Machine-learning estimates, not calculations

At the ML-r2SCAN+rVV10 level, Rh (001) in contact with B-ended YB2 (0001) (remark: this method has passed no lab check, and failed one on pairs that react) shows an interface separation energy of 6.3 J/m². At the ML-r2SCAN+rVV10 level, Fm-3m Pb(111) on Fd-3m Bi2Ir2O7(111) shows a work of separation per unit area of 1.5 J/m². At the ML-r2SCAN+rVV10 level, a tetragonal RbAgO (110)/orthorhombic Au2O3 (010) stack shows a work of separation per unit area of 1.7 J/m². At the ML-r2SCAN+rVV10 level, a hexagonal Ti2GaN (10-10)/hexagonal Be (0001) stack shows a work of separation per unit area of 2 J/m². According to ML-r2SCAN+rVV10, P63/mmc Ta2AlC(0001) on F-43m BN(111)A (remark: this method failed a lab check: work of separation) has a work of separation per unit area of 4.5 J/m². At the ML-r2SCAN+rVV10 level, P63/mmc V2AlC(0001) on I41/amd Mg2NF(001) (remark: this method failed a lab check: work of separation) shows a work of separation per unit area of 1.8 J/m². According to ML-r2SCAN+rVV10, Pm-3m PrHg(110) on Fm-3m LaMg3(110) has a work of separation per unit area of 1.8 J/m². According to ML-r2SCAN+rVV10, Fm-3m NiSi2(111) on P-31c Ti3O(0001) has a work of separation per unit area of 3.9 J/m². According to ML-r2SCAN+rVV10, I4/mcm Ta5Ge3(110) on Ama2 Sr2SnS4(010) (remark: this method failed a lab check: work of separation) has a work of separation per unit area of 2 J/m². At the ML-r2SCAN+rVV10 level, a cubic TiIr3 (100)/hexagonal Ru (10-10) stack shows a work of separation per unit area of 5.9 J/m². According to ML-r2SCAN+rVV10, P63/mmc Zr(0001) on P63/mmc Co(10-10) has a work of separation per unit area of 4.5 J/m². According to ML-r2SCAN+rVV10, a cubic Yb (100)/W (111) (Im-3m) stack has a work of separation per unit area of 2.7 J/m². According to ML-r2SCAN+rVV10, a hexagonal TiB2 (10-12)/cubic NiAl (110) stack has a work of separation per unit area of 3.2 J/m². At the ML-r2SCAN+rVV10 level, Fd-3m LaRh2(111) on Pm-3m LuMg(111) shows a work of separation per unit area of 3.5 J/m². According to ML-r2SCAN+rVV10, a hexagonal Nb2AlC (0001)/tetragonal CuAl2 (211) stack has a work of separation per unit area of 4 J/m². According to ML-r2SCAN+rVV10, a cubic TiC (100)/cubic SrTiO3 (110) stack (remark: this method failed a lab check: work of separation) has a work of separation per unit area of 0.9 J/m².